# A fitted model's guesses for materials that may not exist

## lead metaniobate (space group P3)
ML-r²SCAN results
predicted band gap: 3.1 eV

## Co<sub>8</sub>ReIrPd<sub>8</sub> intermetallic (space group P4/mmm)
ML-r²SCAN results
shear modulus: 84 GPa

## ErAu<sub>2</sub>/Ge(111)
ML-r2SCAN with HSE06 band edges results
remark: this method failed a lab check; 4f levels left out
electron barrier: 0.4 eV

## Na<sub>2</sub>Li<sub>2</sub>Ag<sub>3</sub>AsS<sub>6</sub> (space group Pm), substitutional bromine on the sulfur site, growth conditions giving the lowest defect formation energy
ML-r2SCAN with HSE06 band edges results
remark: further charges may be stable
formation energy with Fermi level in mid gap: 1.1 eV

## Ti3V14Ge6C10 (space group Pmmm)
ML-r²SCAN results
predicted band gap: 0.0 eV

## Ru(0001) on Si-ended W5Si3(110) (W5Si3 structure)
ML-r2SCAN+rVV10 results
remark: this method failed a lab check
work of separation: 4.4 J/m²

## Ba<sub>3</sub>Mn<sub>5</sub>Nb<sub>7</sub>FeO<sub>30</sub> (space group Amm2)
ML-r2SCAN+U results
mean electron mass: 2.5 m_e

## GeMn9 (space group R3m)
ML-HSE06+D3 results
predicted band gap: 0.0 eV

## In(101)/rock salt-type SrO(110) stack
ML-r2SCAN+rVV10 with HSE06 band edges results
electron barrier: 1.2 eV

## AgAlIrO6 (space group P-31c)
ML-r²SCAN results
energy of formation: -1.2 eV/atom

## a-Si<sub>0.69</sub>Al<sub>0.25</sub>Ba<sub>0.06</sub>O<sub>1.631</sub>N<sub>0.123</sub>
ML-r2SCAN with HSE06's shift results
remark: a learned potential made the glass; this method failed a lab check
predicted Tauc gap: 6.3 eV

## GaInP<sub>2</sub> (gallium indium phosphide) (space group R3m), native phosphorus interstitial
ML-r2SCAN+rVV10 with HSE06 band edges results
remark: further charges may be stable
transition level above valence band (0/-1): 1.0 eV